Estimates, from a fitted model

Table. ML-estimated incompressibility [GPa].
InCoNi: 143
Ba0.8Mg0.2TiO3: 124
Br1 H4 N1 O6 P4: 18.3
As1 Ni2 Ti3: 157
F1 Se2 Ta1: 36.3
Cs1 H3 Ni1: 18.6
C2 Mg1 N2: 25.2
Ag0.08Cu0.92I: 36.0
B1 Li1 O1: 52
Ta0.8W0.2B: 316
Ni3 O4 Sr1: 136
Eu1 Ho1 O3: 150
Al0.8Co6.12Fe0.2W0.88: 215
Gd2 Ge2 Mn1: 79
Ge1 O6 Ti1 Zr1: 197
Rb5Br2F15: 18.0
V0.6Ti1.4Al20.2: 88
LaO2 (I4/mmm): 143
MgSb1.5Se0.5: 39.8
Sn0.4Pr0.6: 53
Hf1 O7 Y2: 162
Ge0.33Sn0.67Se (Fm-3m): 47.6
SrGa2Se4: 34.5
Cd1 F7 Mg2 Na1: 73
Bi1 Cr1 O4: 79
Al2 Dy2 Sr1 Te7: 31.7
MgCu4Sn-type YMgNi4: 128
Cd2 Ge1: 59
Ca2TiGeO6: 178
Sm1.72Bi0.28Ir2O7: 195
O1 Zr2: 164
LiMgBr3: 24.2